A fitted model's guesses for materials that may not exist (not calculations)

According to ML-r2SCAN+U, calcium yttrium tungsten telluride (Ca₂YWTe₆) in P2₁/c has an estimated band-gap energy of 0.10 eV.
At the ML-r²SCAN level, the (010) surface plane of Ba-Y-In compound Ba₃YIn₄ in Imm2 shows a vacuum work function of 2.10 eV.